Predictions of a model fitted to DFT for real and hypothetical materials (not calculations).

We ran ML-r2SCAN+rVV10 with HSE06 band edges on NaI(110) on top of Ge(110) and found that its conduction-band offset (NaI minus Ge) is 1.21 eV.
We ran ML-r2SCAN+rVV10 with HSE06 band edges on I4/mcm KN3(112) on F-43m BP(110) and found that its conduction-band offset (KN3 minus BP) is 1.49 eV.
When tetragonal HfO2(001) on top of Bi2TeO6(010) is calculated with ML-r2SCAN+rVV10 with HSE06 band edges, the conduction-band offset (HfO2 minus Bi2TeO6) is 2.84 eV.
We ran ML-r2SCAN+rVV10 with HSE06 band edges on CaTe(100) on top of AlSb(111)B and found that its conduction-band offset (CaTe minus AlSb) is -0.49 eV.